This document contains no calculations or measurements, only machine-learned estimates of what each named method would give. Some random noise has been added.

Entry for a defect pair in AlN (P63mc) with a single Ag atom replacing Al next to Cl occupying one N site: surrogate HSE06 defect-pair binding energy (all species neutral, positive for attraction) = 5.43 eV.
For a system consisting of interstitial W with Fe at an interstitial site as its nearest neighbour in Si, the surrogate HSE06 association energy (energy released on pairing, with all species neutral) is 1.0 eV.
For the binding energy (neutral pair relative to its separate neutral parts, positive if bound) for a pair of adjacent defects in bulk hexagonal BN comprising substitutional vanadium on the B site and Ca occupying one B site, the surrogate HSE06 value is 5.1 eV.
This section concerns one Br atom in place of a host Se atom next to interstitial Ta in bulk 2H-WSe2, whose pair binding strength (energy by which the neutral pair lies below its separate neutral constituents) in surrogate HSE06 is 0.4 eV.
If surrogate HSE06 is used for the Al interstitial and S at a site normally held by Si on neighbouring sites in SiGe (F-43m), the resulting neutral complex binding energy is 2.4 eV.
In the case of a pair of adjacent defects in AlAs (F-43m) comprising one H atom in an interstitial position and the Ba-on-Al substitution, the pair binding strength (energy by which the neutral pair lies below its separate neutral constituents) from surrogate HSE06 is about 2.9 eV.
The short answer is that the surrogate HSE06 pair binding energy (energy of the isolated neutral defects minus that of the neutral pair) for the nearest-neighbour pair of one Zr atom in place of a host Ga atom and the H-on-As substitution in zinc-blende GaAs is about 2.56 eV.
The short answer is that the surrogate HSE06 total binding energy for a cluster of one Sb and one Se substituted next to a vacancy in germanium (remark: all defects neutral) is about 3.68 eV.
Based on surrogate r2SCAN+rVV10, the relaxed interfacial work of separation for Ir(001) on ZrO2(-111) (baddeleyite structure) with Ti at 0.33 monolayer coverage where the two meet (remark: this method failed a lab check: a work of adhesion's change between two substrates) is estimated at 2.3 J/m2.
This section concerns interstitial S adjacent to substitutional C on the Si site in Si2N2O (Cmc21), whose complex binding energy (sum of the two neutral formation energies minus that of the neutral pair) in surrogate HSE06 is about 1.9 eV.
For the interstitial binding energy (relative to the existing neutral cluster and a distant neutral interstitial, positive if bound) of a complex of one vacancy and four Al on adjoining lattice sites in silicon with a single Co interstitial attached, surrogate HSE06 yields about 2.4 eV.
Going by surrogate r2SCAN, the segregation energy (dopant energy at the best interface site minus that inside the semiconductor) for the Pd interstitial sitting between the NiSi film and the SiGe(110) surface (remark: an idealized interface) should be about -1.6 eV.
Note on Nb(110) on ilmenite-type MgTiO3(10-14) with S at 0.89 monolayer coverage between them (remark: this method failed a lab check: a work of adhesion's change between two substrates): relaxed adhesion energy (work per area to split the interface, minimized over which surface keeps the impurity) with surrogate r2SCAN+rVV10 is 0.75 J/m².
Density functional theory with surrogate r2SCAN+rVV10 puts the relaxed separation work (lower of the values for leaving the impurity on the film or on the substrate) for Ti(0001) on rock salt-type ScN(001) with 12.9 atoms/nm² of O between them (remark: this method failed its lab check) at 2.1 J/m2.
Within surrogate HSE06, the defect-pair binding energy for In on the W sublattice and the Ni_W substitutional defect in adjacent positions in the monolayer WSe2 lattice (remark: all defects neutral) comes to about 1.16 eV.
